Predictions of a model fitted to DFT (not simulated directly):

[ML-r²SCAN] CuMnLaSi2 (I-4m2): energy of formation = -0.61 eV per atom
[ML-r²SCAN] Ag8InAl7Ba3 (Pm-3m), Al–Ag antisite pair, charge: 0: energy to exchange two nearby atoms = 0.15 eV
[ML-r²SCAN] SnHfLi2Cs2F12 (P-31c): bulk modulus = 23.2 GPa
[ML-r²SCAN] V3Cr in contact with amorphous HfO2 (remark: a learned potential made the glass; this method failed a lab check): effective work function = 3.76 eV
[ML-DD-RSH-CAM] PtS2 (P-3m1), Cl on S's site (remark: further charges may be stable): transition level above valence band (+1/0) = 0.73 eV
[ML-r²SCAN+rVV10 with HSE06 band edges] ScLi3Fr6Sb4 (P6_3/mmc), missing Sb atom, at the allowed chemical potentials that minimize its formation energy (remark: further charges may be stable): formation energy with Fermi level in mid gap = 1.17 eV
[ML-r²SCAN+rVV10 with HSE06 band edges] ordered Mg0.5Hg0.5Se (P3m1), Tb dopant on a Mg site (remark: further charges may be stable; 4f levels left out): transition level above valence band (0/-1) = 1.44 eV
[ML-r²SCAN] Sn4Ag4Ca3 (Immm): predicted band gap = 0.00 eV
[ML-r²SCAN+rVV10 with HSE06 band edges] P63/m Ti3Se4(10-10) on I23 Bi12SiO20(110) (remark: this method failed a lab check): electron barrier = 0.73 eV
[an ML model of the study of a defect (r²SCAN+rVV10, against HSE06's band edges)] SiSeS (P21/c), Sb on Se's site (remark: further charges may be stable): defect's formation energy in mid-gap, under the growth that favours it = 1.34 eV
[ML-r²SCAN+rVV10] a-Si0.69Zr0.28P0.03O2.015 (remark: a learned potential made the glass): density = 2.98 g/cm³
[ML-r²SCAN] Tl6LiNa2P23 (P2_1/c), (021) surface plane: ionization potential = 4.59 eV
[ML-r²SCAN+U and HSE06] K2Mg(SO4)2·2H2O (P-1): static permittivity = 5.91
[ML-r²SCAN] Al(Br) alloy at 500 K: free energy of segregation to grain boundaries = -1.64 eV
[ML-r²SCAN+rVV10] 1L ZrS3/Fe(110) interface: unrelaxed work of separation = 3.64 J/m²
[ML-r²SCAN] BaIrZnGa2 (I-4m2): plasma frequency = 4.23 eV
[ML-r²SCAN+rVV10] 1L WSi2N4/Ti2CCl2 interface: unrelaxed work of separation = 0.29 J/m²
[ML-r²SCAN+rVV10] Pm-3m HoMg(111)/F-43m InP(111)B interface, lattice match 3 (remark: this method failed a lab check): work of separation = 3.34 J/m²
[ML-r²SCAN+rVV10] amorphous Sn43Zr31In16Ga10 oxide (remark: a learned potential made the glass): formation energy = -2.38 eV/atom
[ML-r²SCAN] BeB12H12 (P4_2/m): mean electron mass = 1.65 electron masses
[ML-r²SCAN+rVV10, averaged at 300 K] Ba2SrAs2O8 (R-3m): mean hole mass = 4.1 mₑ
[ML-r²SCAN] CoLaGe2 (P-1), neutral missing Co atom, μ_Co at the Co-rich limit: defect formation energy = 0.42 eV
[ML-r²SCAN] a-Ge52S13Te35 (remark: a learned potential made the glass): static dielectric constant = 29.0
[ML-r²SCAN+rVV10] a-Hf0.79W0.21O2.21 (remark: a learned potential made the glass): formation energy = -3.31 eV/atom
[ML-r²SCAN] B36Fe56Ti8 metallic glass (remark: a learned potential made the glass; the modulus is about 15% above a fully relaxed glass's): Young's modulus = 212 GPa
[ML-r²SCAN] MoNb on amorphous HfO2 (remark: a learned potential made the glass): unrelaxed work of separation = 2.83 J/m²
[ML-r²SCAN+rVV10] P2_1/c La2Si2O7(011)/Im-3m Mo(110) interface, lattice match 2 (remark: this method failed a lab check): work of separation = 1.28 J/m²
[ML-r²SCAN+rVV10] C7H3OClF2 (P-1): mean electron mass = 4.9 electron masses
[ML-r²SCAN] Hf4N (P-3m1): energy of formation = -0.78 eV per atom
[ML-r²SCAN+rVV10] amorphous Ti50N36Nb10Si4 oxide (remark: a learned potential made the glass): Young's modulus = 75 GPa
[ML-RPBE] NiCoP (Pnma), (210) surface: adsorption energy of H by RPBE = -0.51 eV
[ML-r²SCAN] Ce2KO2 (I4/mmm), (100) surface: surface energy = 0.39 J/m²